- Sr2Rh2MoIn (No. 148): ML-r2SCAN plasma frequency 2.5 eV
- YbCu4Al8 (I4/mmm): ML-r2SCAN formation energy -0.3 eV/atom
- Sc5MoTcC7 (No. 38): ML-PBEsol estimated band gap 0.0 eV
- RuO2(101)–Cu(111) interface: ML-r²SCAN+rVV10 (remark: this method failed a lab check) work of separation 2.0 J/m²
- GdRh12 (No. 44): ML-r2SCAN plasma frequency 4.1 eV
- HfZr3Se8 (P1), Se migration by the vacancy mechanism, charge: -2, path: the easiest: ML-r²SCAN on a learned potential's paths migration barrier 1.7 eV
- Ti2FeMoN4 (No. 115): ML-r2SCAN estimated band gap 0.0 eV
- zirconium nickel tin (No. 216), vanadium atom occupying a tin lattice site: ML-HSE06 (remark: further charges may be stable) transition level above valence band (0/-1) 0.2 eV
- Pt(100)/ML antimonene: ML-r²SCAN+rVV10 unrelaxed work of separation 2.4 J/m²
- amorphous As7Se49Te44: ML-r²SCAN with HSE06's shift (remark: a learned potential made the glass; this method failed a lab check) estimated Tauc gap 0.8 eV
- double-layer TiWSe4: ML-r²SCAN+rVV10 (remark: this method failed a lab check) work of separation 0.35 J/m²
- ordered Hf0.25Zr0.75O2 (No. 121), calcium atom occupying a zirconium lattice site, at the chemical potential limit most favorable to the defect: ML-r²SCAN with HSE06 band edges (remark: further charges may be stable) formation energy with Fermi level in mid gap -0.2 eV
- Ir (Fm-3m), dilute Rh solute: ML-r2SCAN heat of solution from its element -0.1 eV
- Ge/ZnS0.3125Se0.5625Te0.125 heterostructure, (110) orientation, at the in-plane lattice constant of Si: ML-HSE06 + SOC (remark: this method failed a lab check) hole barrier from the first layer into the second 1.5 eV
- crystalline Ta3MoN4–Al2O3 interface: ML-r2SCAN (remark: a learned potential made the glass; this method failed a lab check) effective work function 5.1 eV
- Ba2SrC6F5 (No. 187): ML-r2SCAN resistivity at 300 K 19 μΩ cm